Fe5Ni5Mo2 in C222 by ML-r2SCAN => plasma frequency 3.15 eV
Ba5Si2Bi in I4/mcm by ML-r2SCAN => plasma frequency 0.51 eV
orthorhombic Si₂Se in Pmmn by ML-r2SCAN => plasma frequency 1.12 eV
tetragonal Pd₆RhTa in I4/mmm by ML-r2SCAN => plasma frequency 4.10 eV
tetragonal Zn₁₂AlY₂Ca₁₀Sr₅ in P4/mmm by ML-r2SCAN => plasma frequency 3.43 eV
tetragonal NiRh₂Zr in P4/mmm by ML-r2SCAN => plasma frequency 5.20 eV
YMn5Al7 in Imm2 by ML-r2SCAN => plasma frequency 1.88 eV
monoclinic GaZnSr₂ in P2₁/m by ML-r2SCAN => plasma frequency 2.72 eV
monoclinic AlMn₃Mg₂S₈ in C2/m by ML-r2SCAN => plasma frequency 1.38 eV
HfTi4Ir5 in R3m by ML-r2SCAN => plasma frequency 3.43 eV
orthorhombic Au₂PdAs₆ in Imm2 by ML-r²SCAN+rVV10 => plasma frequency 3.50 eV
BaPd4P2 in P42/mnm by ML-r2SCAN => plasma frequency 3.56 eV
rhombohedral Co₃RhSi₄ in R3 by ML-r2SCAN => plasma frequency 1.12 eV
orthorhombic AuPd₆Mo in P2₁2₁2 by ML-r2SCAN => plasma frequency 3.17 eV
Y3AgBi3 in Imm2 by ML-r2SCAN => plasma frequency 2.33 eV
orthorhombic PtHfSb₂ in Pmmn by ML-r2SCAN => plasma frequency 3.93 eV
monoclinic Y₂HfSi₄Pt₄Rh₂ in P2/m by ML-r2SCAN => plasma frequency 3.41 eV
Ca4Ta3Cu4S9O3 in Pm-3m by ML-r2SCAN => plasma frequency 1.95 eV
CaSc3In8 in P3m1 by ML-r2SCAN => plasma frequency 3.29 eV
tetragonal ZnMgLaCa in P4mm by ML-r2SCAN => plasma frequency 3.23 eV
Sr4Zn2B2Ir3Pd9 in R-3m by ML-r2SCAN => plasma frequency 2.76 eV
orthorhombic Cu₅Rh₆Ni in Immm by ML-r2SCAN => plasma frequency 4.26 eV
monoclinic Pt₅IrLa₆ in C2/m by ML-r2SCAN => plasma frequency 4.37 eV
orthorhombic Ga₇Ni₅Ca in Imm2 by ML-r2SCAN => plasma frequency 3.45 eV